Neural-network predictions

[ML-RPBE] silver nickel silicide (AgNi2Si) [Pmmn, no. 59], (010)-oriented surface: adsorption energy of CO by RPBE = -1.23 eV
[an ML model of the study of adsorption in HSE06+D4 (starting from r2SCAN+rVV10's structures)] V5Se4S4(100) surface [C2/m, no. 12]: adsorption energy of O by HSE06+D4 = 0.57 eV
[an ML model of the study of adsorption in HSE06+D4 (starting from r2SCAN's structures)] LaPt2Au3 [P6/mmm], (10-10) surface: adsorption energy of O by HSE06+D4 = -0.96 eV
[ML-RPBE] WOPo7Cl5(210) surface [Pcca, no. 54]: adsorption energy of H by RPBE = 0.24 eV
[ML-DFT (r2SCAN)] barium silver germanide (Ba2AgGe) [P2_1/m, no. 11], (10-1)-oriented surface: adsorption energy of CO by r2SCAN = -1.25 eV
[ML-RPBE] PtO(OH)2(001) surface [P2_12_12_1, no. 19]: adsorption energy of S by RPBE = 0.06 eV
[ML-RPBE] InSi4N3 [P63/mmc], (10-10) surface: adsorption energy of N by RPBE = -0.15 eV
[ML-RPBE] molybdenum hafnium boride (Mo19Hf5B16) [Pmm2, no. 25], (001)-oriented surface: adsorption energy of O by RPBE = -1.50 eV
[an ML model of the study of adsorption in HSE06 (starting from r2SCAN's structures)] Y2HfZrAs4 [P2/m], (001) surface: adsorption energy of CO by HSE06 = -0.98 eV
[ML-RPBE] TbPt4In [F-43m], (100) surface: adsorption energy of CH3 by RPBE = 0.67 eV
[an ML model of the study of adsorption in HSE06+D4 (starting from r2SCAN's structures)] GdCl3V4O12(110) surface [Im-3, no. 204]: adsorption energy of OH by HSE06+D4 = 1.13 eV
[ML-RPBE] La4CO2S [P2/m], (101) surface: adsorption energy of N by RPBE = -1.10 eV
[an ML model of the study of adsorption in HSE06+D4 (starting from r2SCAN+rVV10's structures)] lithium silver aluminum sulfide (Li3Ag2Al5S10) [Pna2_1, no. 33], (011)-oriented surface: adsorption energy of CO by HSE06+D4 = -0.71 eV
[ML-RPBE] Zr2Ni4Sb3Te3(11-21) surface [P-6m2, no. 187]: adsorption energy of CO by RPBE = -1.39 eV
[an ML model of the study of adsorption in HSE06 (starting from r2SCAN's structures)] cadmium gallium aluminum telluride (CdGaAlTe4) [R-3, no. 148], (02-21)-oriented surface: adsorption energy of OH by HSE06 = -0.05 eV
[ML-DFT (r2SCAN)] ErIrSn [P-62m], (11-21) surface: adsorption energy of O by r2SCAN = -1.37 eV
[ML-DFT (r2SCAN)] Y2Ta3Ge4Rh(20-1) surface [Cm, no. 8]: adsorption energy of F by r2SCAN = -2.54 eV
[an ML model of the study of adsorption in HSE06 (starting from r2SCAN's structures)] strontium tin carbide (Sr2SnC3) [P-1, no. 2], (001)-oriented surface: adsorption energy of H by HSE06 = 0.05 eV
[an ML model of the study of adsorption in HSE06 (starting from r2SCAN's structures)] intermetallic Mo8Cr(2-1-13) surface [R-3, no. 148]: adsorption energy of H by HSE06 = -0.94 eV
[ML-BEEF-vdW, on RPBE's structures] intermetallic NiRu3IrPd2(100) surface [Pnma, no. 62]: adsorption energy of H by BEEF-vdW = -0.36 eV
[an ML model of the study of adsorption in HSE06+D4 (starting from r2SCAN's structures)] Mg4Ni4IrRh3In4 [P-43m], (331) surface: adsorption energy of H by HSE06+D4 = -1.05 eV
[ML-RPBE] Co3Sb9As3Au(10-10) surface [P6_3/mcm, no. 193]: adsorption energy of OH by RPBE = 0.18 eV
[ML-RPBE] intermetallic Mo2In(10-12) surface [P-3m1, no. 164]: adsorption energy of N by RPBE = -0.83 eV
[an ML model of the study of adsorption in HSE06+D4 (starting from r2SCAN+rVV10's structures)] LiTbSe2 [R-3m], (0001) surface: adsorption energy of CO by HSE06+D4 = -0.38 eV
[ML-RPBE] intermetallic Mn2AlCo2Ni3(103) surface [P4/mmm, no. 123]: adsorption energy of N by RPBE = -0.65 eV
[ML-DFT (r2SCAN)] ZrTi2Zn3 [P4/mmm], (001) surface: adsorption energy of H by r2SCAN = -0.95 eV
[ML-BEEF-vdW, on RPBE's structures] intermetallic Pd2Au(210) surface [Pnma, no. 62]: adsorption energy of H by BEEF-vdW = -0.42 eV
[an ML model of the study of adsorption in HSE06 (starting from r2SCAN's structures)] intermetallic ScBi(11-20) surface [P6_3/mmc, no. 194]: adsorption energy of CO by HSE06 = -0.98 eV
[ML-RPBE] lanthanum yttrium sulfide (LaY2S4) [Cmcm, no. 63], (131)-oriented surface: adsorption energy of H by RPBE = -0.34 eV
[ML-RPBE] ScNi3Ge2 [C2/m], (11-3) surface: adsorption energy of CO by RPBE = -1.58 eV
[ML-RPBE] Ti5SiSb3(10-12) surface [P6_3/mcm, no. 193]: adsorption energy of S by RPBE = -2.73 eV
[ML-BEEF-vdW, on RPBE's structures] intermetallic Ca2Au2Bi(102) surface [P4/mbm, no. 127]: adsorption energy of H by BEEF-vdW = -0.02 eV